Estimated by a model fitted to DFT

We ran ML-HSE06 on the Te_O–Nb_Zr complex in monoclinic ZrO2 (remark: shallow levels aren't counted) and found that its transition level below conduction band (+7/+5) is 4.69 eV. We ran ML-predicted HSE06 on the Cr_i–C_O complex in monoclinic HfO2 and found that its binding energy (positive if they attract) (C_O(+6) + Cr_i(+2) → C_O–Cr_i(+8)) is -1.79 eV. When Mg on Ga's site next to interstitial Fe in zinc-blende GaP (F-43m) is calculated with surrogate HSE06, the binding energy (positive if they attract) (Mg_Ga(-1) + Fe_i(+1) → Mg_Ga–Fe_i(0)) is 0.61 eV. When the Ti_Hf–C_O complex in hafnon (HfSiO4) is calculated with ML-HSE06 (remark: shallow levels aren't counted), the transition level above valence band (+6/+5) is 1.48 eV. When the C_i–Si_Ga complex in zinc blende GaAs is calculated with surrogate HSE06, the binding energy (positive if they attract) (Si_Ga(+1) + C_i(0) → Si_Ga–C_i(+1)) is 0.48 eV. We ran estimated HSE06 on Fe on Al's site next to interstitial Fe in α-Al2O3 (R-3c) and found that its binding energy (positive if they attract) (Fe_Al(0) + Fe_i(+3) → Fe_Al–Fe_i(+3)) is 0.36 eV. When the Va_O–Sc_Zn complex in InGaZnO4 (P2/m, #10) (modeled as an ordered alloy) is calculated with estimated HSE06 (remark: shallow levels aren't counted), the transition level above valence band (+3/+1) is 2.23 eV. When As on Ga's site next to B on Ga's site in wurtzite GaN (P63mc) is calculated with ML-estimated HSE06 (remark: shallow levels aren't counted), the transition level below conduction band (+2/0) is 0.83 eV. We ran ML-HSE06 on the O_i–N_O complex in β-Ga2O3 and found that its binding energy (positive if they attract) (N_O(+1) + O_i(+1) → N_O–O_i(+2)) is 1.64 eV. When Li on Mg's site next to Zr on Mg's site in MgO (Fm-3m) is calculated with ML-predicted HSE06, the binding energy (positive if they attract) (Li_Mg(-1) + Zr_Mg(+2) → Li_Mg–Zr_Mg(+1)) is 1.01 eV. When migration of the Ru interstitial in bulk 2H-MoS2 (P63/mmc, #194) (q=+3) is calculated with surrogate r2SCAN, the migration barrier is 1.33 eV. We ran ML-estimated HSE06 on the Cr_i–Nb_Al complex in w-AlN and found that its binding energy (positive if they attract) (Nb_Al(-1) + Cr_i(-1) → Nb_Al–Cr_i(-2)) is 1.65 eV. We ran ML-HSE06 on the H_i–Li_B complex in cubic BAs (F-43m, #216) and found that its binding energy (positive if they attract) (Li_B(-1) + H_i(+1) → Li_B–H_i(0)) is 1.77 eV. When the Li_i–Va_N complex in h-BN is calculated with estimated HSE06 (remark: shallow levels aren't counted), the transition level above valence band (+2/+1) is 1.59 eV. When the Li_i–Bi_Si complex in diamond cubic Si (Fd-3m, #227) is calculated with ML-estimated HSE06, the binding energy (positive if they attract) (Fermi level at the conduction band's bottom) is 0.18 eV. When the Li_Ga–Hf_Ga complex in zinc blende GaSb is calculated with ML-estimated HSE06, the binding energy (positive if they attract) (Fermi level at the valence band's top) is 0.48 eV.